Properties predicted by machine learning for real and hypothetical materials (not first-principles results)

When MgZn5FeMoP2 (space group P2/m) is calculated with ML-r2SCAN meta-GGA, the plasma frequency ωp is 2.1 eV.